# Values estimated by a neural network for possibly hypothetical materials (not simulated directly)

Crystal & Symmetry & Functional & Remark & Result \\
\hline
BaVF5 & P2_12_12_1, #19 & ML-HSE06 & - & optical dielectric constant 2.39 \\
amorphous Zr-Ta-Ti-Nb-O (cation ratio Zr:Ta:Ti:Nb = 43:21:20:16) & - & ML-r²SCAN with HSE06's shift & a learned potential made the glass; this method failed a lab check & estimated Tauc optical gap 4.34 eV \\